| compound | space group | method | plasma frequency [eV] |
|---|---|---|---|
| orthorhombic barium strontium nickel phosphide BaSrNiP4 | Immm, No. 71 | ML-r2SCAN meta-GGA | 2.63 |